Rough figures, taken from calculations and perturbed at random

monoclinic HfO2 (P21/c), Nb on Hf's site next to Zr on Hf's site
functional: approximate HSE
(0/−1) CTL above the VBM: 4.52 eV

monoclinic O2Zr (P2_1/c), nitrogen incorporated on the oxygen sublattice paired with chlorine incorporated on the oxygen sublattice
functional: approximate HSE
remark: Cl_O–N_O(+6) may not be converged
binding energy E_b for (Cl_O–N_O)^•••••• formed from Cl_O^• + N_O^••••• (isolated defects minus complex): -0.15 eV